crystal & space group & theory & shear modulus μ [GPa] \\
\hline
monoclinic Cs$_5$NpS$_6$ & C2/m & ML-DFT (r2SCAN) & 7.6 \\
hexagonal LaMgCo$_3$B & P6/mmm & ML-r²SCAN+rVV10 & 49 \\